# Estimates from a network trained on simulations for possibly hypothetical materials (not calculations)

When Na₄Cu₄Ge₄Te₅O₅ (space group P1̄) (at 300 K) is calculated with ML-r2SCAN+rVV10, the isotopically pure lattice thermal conductivity is 0.8 W/(m K).
We ran ML-DFT (r2SCAN) on Sr₆P₃N (space group R3̄) (at 300 K) and found that its isotopically pure lattice thermal conductivity is 2.5 W/(m K).
When In₂SnO₅ (space group I4₁/amd) is calculated with ML-DFT (r2SCAN), the mean lattice thermal conductivity with one isotope of each element at 300 K by the Boltzmann equation in r2SCAN is 2.3 W/(m K).
We ran ML-r2SCAN+U on LaLiO2(O2) (space group P63cm) (at 300 K) and found that its isotopically pure lattice thermal conductivity is 4 W/(m K).
When Ra₂AuAs (space group P2/c) (temperature: 300) is calculated with ML-r2SCAN+rVV10, the mean lattice thermal conductivity with one isotope of each element at 300 K by the Boltzmann equation in r2SCAN is 1.0 W/(m K).
We ran ML-DFT (r2SCAN) on SmTiO₃Cl (space group C2/m) and found that its mean lattice thermal conductivity with one isotope of each element at 300 K by the Boltzmann equation in r2SCAN is 2.9 W/(m K).
We ran ML-r2SCAN+U on La₃CoO₆ (space group Cmc2₁) (at 300 K) and found that its isotopically pure lattice thermal conductivity is 2.6 W/(m K).
When SrCaCO3F2 (space group Pbcn) (at 300 K) is calculated with ML-DFT (r2SCAN), the isotopically pure lattice thermal conductivity is 1.6 W/(m K).
When Bi₄Te₃Se₃ (space group R3m) is calculated with ML-r2SCAN+rVV10, the mean lattice thermal conductivity with one isotope of each element at 300 K by the Boltzmann equation in r2SCAN is 1.6 W/(m K).
We ran ML-DFT (r2SCAN) on ZnNb₈O₁₄ (space group Pbam) (at 300 K) and found that its isotopically pure lattice thermal conductivity is 6 W/(m K).
We ran ML-DFT (r2SCAN) on Cu2FeGeS4 (space group Pmn21) (at 300 K) and found that its isotopically pure lattice thermal conductivity is 8 W/(m K).
When In₆MoO₁₂ (space group R3̄) is calculated with ML-DFT (r2SCAN), the mean lattice thermal conductivity with one isotope of each element at 300 K by the Boltzmann equation in r2SCAN is 2.3 W/(m K).
When IrGaSi (space group Cmce) is calculated with ML-r2SCAN+rVV10, the mean lattice thermal conductivity with one isotope of each element at 300 K by the Boltzmann equation in r2SCAN is 6 W/(m K).
When KLi₃Au₂SeS₂ (space group P2₁) is calculated with ML-r2SCAN+rVV10, the mean lattice thermal conductivity with one isotope of each element at 300 K by the Boltzmann equation in r2SCAN is 1.0 W/(m K).
We ran ML-DFT (r2SCAN) on Bi₂BaO₄ (space group C2/m) (at 300 K) and found that its isotopically pure lattice thermal conductivity is 2.3 W/(m K).
We ran ML-DFT (r2SCAN) on CuIO₃ (space group P4/n) (at 300 K) and found that its isotopically pure lattice thermal conductivity is 1.7 W/(m K).